These notes report only estimates from a machine-learned model of what the named methods would give, not calculations or measurements. Some random noise has been added.

This section concerns one N atom in an interstitial position adjacent to interstitial Ru in anatase TiO2, whose association energy (energy released on pairing, with all species neutral) in ML-estimated HSE06 is about 3.3 eV.
Using ML-estimated r2SCAN, we find that the relaxed work of adhesion for a layer of Sb(0001) on a substrate of ZnO(10-10) (wurtzite structure) with 3.0 atoms of F per square nanometre sandwiched between them (remark: not checked against measurements) is 0.6 J/m².
For a pair of adjacent defects in SiGe comprising a single Al atom replacing Si and Nb on the Ge sublattice, ML-estimated HSE06 gives the neutral complex binding energy as 0.7 eV.
For the 1NN complex of an extra Nb atom between lattice sites with substitutional Al in Si (Fd-3m), we find the ML-estimated HSE06 binding energy (neutral pair relative to its separate neutral parts, positive if bound) to be 1.7 eV.
The ML-estimated r2SCAN result for the segregation energy per atom (most stable interface position minus a position inside the semiconductor) of the In_Si substitutional defect in the interfacial region of Ni/Si(001) (remark: an idealized interface) is -2.0 eV.
Going by ML-estimated HSE06, the neutral-state binding energy for the Pd_i defect trapped at a vacancy left by a missing Te atom in zinc-blende ZnTe should be 1.81 eV.
The association energy (energy released on pairing, with all species neutral) that ML-estimated HSE06 assigns to a pair of adjacent defects in silicon comprising a single S interstitial and the La_Si substitutional defect is 2.0 eV.
This section concerns the Ag(111)-on-TaN-ended Ta2N(-12-11) (ε-Fe2N structure) interface carrying 1.1e15 H atoms per square centimetre (remark: this method has passed no lab check, and failed one on pairs that react), whose interfacial work of separation (both surfaces relaxed, impurity retained by the one that binds it more strongly) in ML-estimated r2SCAN+rVV10 is 1.2 J/m².
Based on ML-estimated r2SCAN, the work of separation (relaxed, with the impurity staying on whichever surface gives the lower energy) for an interface holding 3.8 S atoms per square nanometre between Ag(001) and Ti-ended Ti2SC(0001) (211 MAX structure) (remark: not checked against measurements) is estimated at 1.1 J/m².
Using ML-estimated HSE06, we find that the attachment energy (one extra neutral interstitial joining a neutral cluster, positive if bound) for interstitial Cr attached to a cluster of two Sb substituted next to a vacancy in germanium is about 2.49 eV.
Next is Sc(0001) bonded to TaN-ended Ta2N(11-21) (ε-Fe2N structure) with H at 7.8 atoms per nm² in between (remark: this method has passed no lab check, and failed one on pairs that react), where ML-estimated r2SCAN+rVV10 puts the work of separation (relaxed separated slabs minus the joined interface, per unit area, with the impurity on its preferred side) at 3.36 J/m².
The ML-estimated r2SCAN+rVV10 data give the work of separation for Ag(111) deposited over 10.5 atoms of C per square nanometre on CoSi2(111) (fluorite structure) (remark: this method has passed no lab check, and failed one on pairs that react) as 1.15 J/m².
In the ML-estimated r2SCAN description of the Sc interstitial at the boundary between SiGe(110) and a film of Cr (remark: an idealized interface), the minimum segregation energy (interface minus semiconductor interior, at the most favourable site) is -2.1 eV.
What does ML-estimated HSE06 give for the defect-defect binding energy of Te on the S sublattice next to Na substituting for Mo in monolayer MoS2 (remark: all defects neutral)? 0.4 eV.
